# Machine-learning estimates for real and hypothetical materials (not simulated directly)

ML-HSE run on CsSb2Cl7 (space group P-1) finished: electronic polarisability = 32.6 Å³ per formula unit